Machine-learning estimates for real and hypothetical materials

At the ML-r2SCAN+rVV10 level, the (010) surface of InGa2Se4 in Cc (from the bulk band edges) shows an ionization potential of 5.81 eV.